Learned estimates of DFT results for real and hypothetical materials (not calculations):

Compound; Space group; Case; Theory; Remark; Result
Zn0.75Cd0.25S0.75Te0.25–Si1−xGex (x = 0.96875) heterointerface (substrate: AlAs0.8125P0.1875(001)); -; -; ML-HSE06 with spin–orbit coupling; this method failed a lab check; band offset CBM(Si0.03125Ge0.96875) − CBM(Zn0.75Cd0.25S0.75Te0.25) 0.1 eV
film of PtTe(0001) on TeO3(11-20); -; -; ML-r²SCAN+rVV10; this method failed a lab check; work of separation 1.0 J m⁻²
O5 Ta1 V1; Cc; -; ML-DFT-r2SCAN; -; total (electronic + ionic) dielectric constant 28
potassium pertechnetate; I41/a; vanadium replacing Tc; ML-r²SCAN with HSE06 band edges; further charges may be stable; (0/−) defect level above the top of the valence band 3.6 eV
Ga1 P1 S1 Zn1; Pmn21; -; ML-DFT-HSE06; -; estimated bandgap energy 2.7 eV
Hf2 Nb1 Rh12 Ti5 Zr2; P1; -; ML-DFT-r2SCAN; -; plasma frequency 2.9 eV
In1 N3; Fm-3m; (211) facet; ML-DFT-r2SCAN; -; surface energy 0.2 J m⁻²
vanadium pentoxide; C2/m; (100) facet; ML-r²SCAN+rVV10; -; E_vac − E_VBM 8.9 eV
Li2 Ni1 O4 Sn1; C2/c; (010) facet; ML-DFT-r2SCAN; -; surface energy 1.1 J m⁻²
monolayer PbI2 on a Cd(10-10) electrode; -; -; ML-r²SCAN+rVV10 with HSE06 band edges; this method failed a lab check; n-type barrier height -0.2 eV
InAs–Al0.5625Ga0.4375As0.125Sb0.875 heterointerface (substrate: CdSe(110)); -; -; ML-HSE06 with spin–orbit coupling; this method failed a lab check; band offset VBM(InAs) − VBM(Al0.5625Ga0.4375As0.125Sb0.875) -0.4 eV
Ag1 Cr1 S4 Zr1; Imma; (101) facet, from the bulk band edges; ML-DFT-HSE06; -; E_vac − E_VBM 5.2 eV
Ba3P2Se8; P21/c; Rb on Ba's site; ML-r²SCAN+rVV10 with HSE06 band edges; further charges may be stable; (0/−) defect level above the top of the valence band 0.3 eV
O2 Sb2 Sr5; Ima2; Se replacing Sb; an ML model of the study of a defect (r²SCAN+rVV10, against HSE06's band edges); further charges may be stable; E_form (mid-gap Fermi level, growth conditions favoring the defect) 0.2 eV
As1 Sr3 Te3; P63/m; (10-12) facet, from the bulk band edges; ML-DFT-HSE06; -; E_vac − E_VBM 4.2 eV
Ga2 O2 Se1; Pnnm; vacancy-mediated Ga self-diffusion, ion charge: 3, path: the easiest; ML-r²SCAN on a learned potential's paths; -; Em 1.2 eV